Machine-learning estimates, not calculations

With ML-r2SCAN+rVV10, we obtain for tantalum digermanide (10-10)/iron(110) an interfacial work of separation of 3.54 J/m^2.

With ML-r2SCAN+rVV10, we obtain for magnesium fluoride (100)/thallium antimony telluride (0001) an interfacial work of separation of 0.22 J/m^2.

With ML-r2SCAN+rVV10, we obtain for a film of ruthenium(0001) on baddeleyite-structured zirconia(111) (remark: this method failed a lab check: a work of adhesion's change between two substrates) an interfacial work of separation of 1.53 J/m^2.

With ML-r2SCAN+rVV10, we obtain for P-6m2 ZrTe(11-20) on C2/m Sr2Ru3O10(100) an interfacial work of separation of 3.66 J/m^2.

Calculations on yttrium platinum antimonide (110)/gallium fluoride (01-12) with ML-r2SCAN+rVV10 yield an interfacial work of separation of 0.85 J/m^2.

With ML-r2SCAN+rVV10, we obtain for a film of CuAu(101) on tantalum disilicide (10−11) (remark: this method has passed no lab check, and failed one on pairs that react) an interfacial work of separation of 2.75 J/m^2.

Calculations on rubidium trisulfide (010)/barium oxide (100) with ML-r2SCAN+rVV10 yield an interfacial work of separation of 0.38 J/m^2.

Calculations on tungsten disilicide (001)/Ti$_{5}$Se$_{4}$(110) with ML-r2SCAN+rVV10 yield an interfacial work of separation of 1.59 J/m^2.

Calculations on P63/mmc BaNiO3(10-10) on P42/mnm NiF2(110) with ML-r2SCAN+rVV10 yield an interfacial work of separation of 0.47 J/m^2.

Calculations on molybdenum(111)/MgAu(100) with ML-r2SCAN+rVV10 yield an interfacial work of separation of 3.12 J/m^2.

With ML-r2SCAN+rVV10, we obtain for I41/amd Sn(100) on R-3m Sb2Te3(0001) (remark: this method failed a lab check: work of separation) an interfacial work of separation of 0.39 J/m^2.

With ML-r2SCAN+rVV10, we obtain for P63/mmc PdTe(10-10) on Pbam Ti9Se2(010) an interfacial work of separation of 1.75 J/m^2.

Calculations on triiron aluminide (100)/cobalt monosilicide (100) with ML-r2SCAN+rVV10 yield an interfacial work of separation of 4.07 J/m^2.

Calculations on Fm-3m Pt(111) on F-43m ZnSe(111)B with ML-r2SCAN+rVV10 (remark: this method failed a lab check: work of separation) yield an interfacial work of separation of 1.44 J/m^2.

Calculations on ditungsten boride (101)/silver indium selenide (110) with ML-r2SCAN+rVV10 (remark: this method failed a lab check: work of separation) yield an interfacial work of separation of 2.39 J/m^2.

With ML-r2SCAN+rVV10, we obtain for Fe$_{3}$Al$_{2}$Si$_{4}$(010)/nickel monoaluminide (110) an interfacial work of separation of 2.71 J/m^2.